A fitted model's guesses (not calculations):

[ML-r²SCAN+U+rVV10] C15H16BrNO4 in P21: B0 = 12.8 GPa
[ML-r2SCAN] Fe3Co9Al4 in Pm-3m: bulk resistivity at room temperature = 7.2 micro-ohm cm
[ML-r²SCAN+rVV10 with HSE06 band edges] P-6m2 TaN(10-10) on Cmc21 ZrGeTe4(010) (remark: this method failed a lab check): n-type Schottky barrier height = 0.72 eV
[ML-r2SCAN] Au2SrO4 in I41/a: effective mass of electrons = 3.0 m0
[ML-r²SCAN+rVV10] Pb(111) on ZrN(110) (remark: this method failed a lab check): work of interfacial separation per unit area = 1.81 J m⁻²
[ML-r2SCAN] TiSn2O6 in P42/mnm, (001)-oriented surface: surface formation energy = 1.52 J m⁻²
[ML-HSE06] InZn2FrF8 in P21/c: optical dielectric constant = 2.22
[ML-r²SCAN+rVV10 with HSE06 band edges] Fm-3m LiI(100) on F-43m CdSe(100): ΔEv (film relative to the substrate) = -0.66 eV
[ML-r2SCAN] Mo2Ni in P4/nmm: G = 98 GPa
[ML-HSE06] zircon-type HoPO4, Zr on the Ho site (Zr_Ho) (remark: further charges may be stable; 4f levels left out): E(0/+1) - E_VBM = 5.17 eV
[ML-r²SCAN with hybrid band edges] a-Ti0.8P0.2O2.1/GaN interface (remark: a learned potential made the glass; this method failed a lab check): conduction band offset (CBO, the insulator minus the semiconductor) = 1.01 eV
[ML-HSE06] Ag2ZnGeS4 in Pmn21, Eu on Zn's site (remark: further charges may be stable): E(0/+1) - E_VBM = 0.48 eV
[an ML model of a dielectric-dependent hybrid+SOC] SrZr0.25Ti0.75O3/KTaO3 on KTaO3(001) (remark: this method failed a lab check): ΔEc (second layer relative to the first layer) = -0.09 eV
[ML-r²SCAN+rVV10] CsGaSe3 in P21/c, at 300 K: monoisotopic lattice thermal conductivity = 0.44 W m⁻¹ K⁻¹
[ML-HSE06] BaSc2Te4 in Pnma, K on Ba's site (remark: further charges may be stable): E(-1/0) - E_VBM = 0.01 eV
[an ML model of a dielectric-dependent hybrid+SOC] NaTaO3/LaGa0.5Sc0.5O3 on SrZr0.75Sn0.25O3(001) (remark: this method failed a lab check): ΔEv (first layer relative to the second layer) = 0.07 eV
[ML-r2SCAN] InPb6Te8 in R-3, neutral Pb-site vacancy (V_Pb), Pb-rich: formation enthalpy = 1.46 eV
[ML-r²SCAN+U] Ru4O9(OH) in Aem2: G = 99 GPa
[ML-HSEsol] Mg3Sr2Si2O9 in Immm: estimated electronic band gap = 6.06 eV
[ML-r2SCAN] NbRhO4 in C2/c: B0 = 177 GPa
[ML-r²SCAN+rVV10] C14H13BClF2N3O in P-1: B0 = 14.1 GPa
[ML-HSE06] BaCa2MnPHF4 in R3m: estimated electronic band gap = 2.44 eV
[ML-r²SCAN+rVV10] Fm-3m LiBr(110) on R-3 CaMgC2O6(21-34) (remark: this method failed a lab check): interface separation energy = 0.55 J m⁻²
[ML-HSE06] amorphous Si55Mg30Ti15 oxide (remark: a learned potential made the glass): estimated electronic gap counting tail states = 4.49 eV
[ML-r2SCAN] CaBa5O6 in C2/m, neutral Ca-site vacancy (V_Ca), Ca-rich: formation enthalpy = 7.67 eV
[ML-r²SCAN, quasi-harmonic to first order] Mn6Pd5 in P-3m1: r2SCAN-calculated average linear thermal expansivity at room temperature = 13.8 ×10⁻⁶ K⁻¹
[ML-r2SCAN] VBeYO4 in P21/m: estimated electronic band gap = 0.79 eV
[ML-r2SCAN] ScCs3F6 in P21/c: static relative permittivity = 8.7
[ML-r²SCAN with HSE06 band edges] VNi2Ga in contact with F-terminated diamond(111) (remark: this method failed a lab check): n-type Schottky barrier height = 0.71 eV
[ML-r²SCAN+D3] amorphous Ge27As10Sb15Te48 (remark: a learned potential made the glass): estimated E_gap (excl. tail states) = 0.97 eV
[ML-r²SCAN+rVV10] melt-quenched amorphous SiCNH (atomic ratio Si:C:N:H = 20:14:13:53, density 2.054 g/cm³) (remark: a learned potential made the glass): Young's modulus of elasticity = 91 GPa
[ML-r²SCAN+U] VLi2O2Cl in C2/m: B0 = 79 GPa